ML estimates for real and hypothetical materials (not calculations).

1. Pt10Ni17In18Zn6 in Fmmm, no. 69: ML-r²SCAN estimated band gap 0.00 eV
2. film of ScCo on 6H-SiC (000-1): ML-r²SCAN with HSE06 band edges (remark: this method failed a lab check) electron barrier 1.37 eV
3. Mg3Be9Zn4Te16 in P-1: ML-r²SCAN+rVV10 shear modulus 27.3 GPa
4. In0.5625Ga0.4375As0.25P0.75/In0.3125Al0.125Ga0.5625As0.25Sb0.75 heterojunction, (001) orientation, at the in-plane lattice constant of GaSb: ML-HSE06 + spin-orbit coupling (remark: this method failed a lab check) electron barrier from the first layer into the second 0.32 eV